Crystal	Symmetry	System	Method	Result
SrSnSe2	Pmc21	-	ML-r²SCAN+rVV10 shifted to the HSE06 gap	birefringence at long wavelengths 0.6
La₂O₃	Fdd2	for T = 300 K	ML-r²SCAN	median lifetime (heat carriers) 12 ps
La3ScO6	R-3	-	ML-r²SCAN	predicted least direct gap 4.6 eV
K₃SbS₄	P-1	-	ML-r²SCAN+rVV10	distance to the next conduction band 0.2 eV